compound	method	remark	modulus of elasticity [GPa]
amorphous Co44Bi21B30Ge5	ML-r2SCAN	a learned potential made the glass; the modulus is about 15% above a fully relaxed glass's	83